# Properties predicted by machine learning (not calculations)

MgSe2 (C2/c), (110) surface, from the bulk band edges | ML-r2SCAN | ionization energy: 5.60 eV
palladium diantimonide (#58) | ML-HSE06 | estimated band gap: 0.00 eV
Ni2Fe8Ge (#12), (001) face | ML-r2SCAN | work function: 4.40 eV
Al3Sc (111)/Si3N4 (0001) (β-silicon nitride structure) | ML-r2SCAN+rVV10 with HSE06 band edges | electron barrier: 3.49 eV
Co3AlSc3Rb2Se10 (#72), at a temperature of 300 K | ML-r2SCAN | isotopically pure lattice thermal conductivity: 0.92 W/(m K)
MnO5As (#6) | ML-r2SCAN+U | estimated band gap: 0.70 eV
amorphous silicon zirconium aluminum oxide (Zr/(Si+Zr+Al) = 0.34, Al/(Si+Zr+Al) = 0.1) | ML-r2SCAN+rVV10 (remark: a learned potential made the glass) | Young's modulus: 81 GPa
GaAl3BeGeN6 (#7) | ML-r2SCAN (remark: without LO-TO splitting) | highest zone-center phonon frequency: 809 cm-1
rhombohedral IrF3 (01-12)/cubic CsBr (110) stack, lattice match 2 | ML-r2SCAN+rVV10 (remark: this method failed a lab check) | work of separation: 0.94 J/m²
Na in Ag at 400 K | ML-r2SCAN | free energy of segregation to grain boundaries: -0.30 eV
tetragonal AlInP2 (100) [zincblende (110)]/orthorhombic RuSb2 (101) heterojunction | ML-r2SCAN+rVV10 with HSE06 band edges | valence offset (film less substrate): -0.77 eV
RbTe (#160) | ML-r2SCAN+rVV10 | shear modulus: 5.7 GPa
SnAlGaTe (#9) | ML-r2SCAN+rVV10 | mean lattice thermal conductivity with one isotope of each element at 300 K by the Boltzmann equation in r2SCAN: 9.3 W/(m K)
Zr6Ge2CN (#123), (100) face | ML-r2SCAN | surface energy: 1.52 J/m2
Zn6Li3In2 (#65) | ML-r2SCAN | formation energy: -0.14 eV/atom
amorphous tantalum germanium silicon oxide (Ge/(Ta+Ge+Si) = 0.26, Si/(Ta+Ge+Si) = 0.13) | ML-r2SCAN (remark: a learned potential made the glass) | static dielectric constant: 12.1
CoFe7MnGeB2 (#42) | ML-r2SCAN | estimated band gap: 0.00 eV
amorphous SiO2/HfO2 with an oxide layer of 75% P and 25% In | ML-r2SCAN (remark: a learned potential made the glass; this method failed a lab check; the HfO2 is largely crystalline) | threshold shift: -0.386 V
ZrNb3Al2C2 (P3m1) | ML-r2SCAN | shear modulus: 117 GPa
InSe monolayer on a Mo (111) electrode | ML-r2SCAN+rVV10 with HSE06 band edges (remark: this method failed a lab check) | electron barrier: 1.00 eV
Ba2CoWO6 (Fm-3m), (110) surface | ML-r2SCAN | adsorption energy of NH3 by r2SCAN: -0.95 eV
Ta2YK3O8 (#164) | ML-r2SCAN | hole mass: 4.4 m_e
amorphous gallium zinc germanium silicon oxide (Zn/(Ga+Zn+Ge+Si) = 0.29, Ge/(Ga+Zn+Ge+Si) = 0.25, Si/(Ga+Zn+Ge+Si) = 0.1) | ML-r2SCAN+rVV10 (remark: a learned potential made the glass) | density: 4.68 g/cm³
interface of Al0.1875Ga0.8125As0.875P0.125 with GaAs0.75P0.25 grown on GaAs(001) | ML-HSE06 + spin-orbit coupling (remark: this method failed a lab check) | hole barrier from the first layer into the second: -0.08 eV
amorphous SiO2/HfO2 gate stack with 10.9×10¹⁴ cations/cm² in its TmO_x dipole layer | ML-r2SCAN (remark: a learned potential made the glass; this method failed a lab check; the HfO2 is largely crystalline) | threshold shift: -0.244 V
Zr2Hf3P2 (#12) | ML-r2SCAN | formation energy: -0.93 eV/atom
indium monoselenide (#12), I dopant on a Se site (ISe), Δμ at the growth limit of lowest defect ΔHf | ML-r2SCAN+rVV10 with HSE06 band edges (remark: further charges may be stable) | formation energy with Fermi level in mid gap: 0.53 eV
amorphous Ti-Te-O (cation ratio Ti:Te = 80:20) | ML-r2SCAN (remark: a learned potential made the glass) | static dielectric constant: 28.3
Sc2LaN3 (#164) | ML-r2SCAN | electronic permittivity: 11.1
N solute in Al at 850 K | ML-r2SCAN | free energy of segregation to grain boundaries: -0.32 eV
RuP3 (P-1), interstitial H, in the growth that favours it most | ML-r2SCAN with HSE06 band edges (remark: further charges may be stable) | formation energy with Fermi level in mid gap: 1.46 eV
largely disordered Ca3Sc on amorphous HfO2 | ML-r2SCAN (remark: a learned potential made the glass; this method failed a lab check) | effective work function: 3.27 eV